# Values estimated by a neural network for real and hypothetical materials

According to ML-HSE06 with spin–orbit coupling, the In0.1875Al0.125Ga0.6875As/Al0.75Ga0.25As0.125P0.875 heterojunction on a (001) AlP0.6875Sb0.3125 substrate (remark: this method failed a lab check) has a valence band offset of the first layer with respect to the second layer of 0.64 eV.
According to ML-r²SCAN, Li2CoSi5Pt (space group Cmmm, orthorhombic) (remark: without LO-TO splitting) has a highest Γ-point phonon frequency of 470 cm^-1.